## Sr2CdTeO6(10-17) surface (R-3m), from the bulk band edges
ML-HSE06 results
ionization potential: 5.93 eV

## HfZr2N4(151) surface (Cmcm), from the bulk band edges
ML-HSE06 results
ionization potential: 5.00 eV

## BaAuSF(201) surface (Cmme), from the bulk band edges
ML-r2SCAN results
ionization potential: 4.19 eV

## UNp2O6 (Immm), (051) surface, from the bulk band edges
ML-r2SCAN results
ionization potential: 3.84 eV

## B4Si(01-12) surface (R-3m), from the bulk band edges
ML-r2SCAN results
ionization potential: 5.51 eV

## ErBS3(100) surface (Pna21), from the bulk band edges
ML-r2SCAN results
remark: 4f levels left out
ionization potential: 6.50 eV

## BeZnP2 (Pca21), (102) surface, from the bulk band edges
ML-HSE06 results
ionization potential: 5.26 eV

## Ta2SiH10C8S4O8(021) surface (C2), from the bulk band edges
ML-HSE06 results
ionization potential: 6.87 eV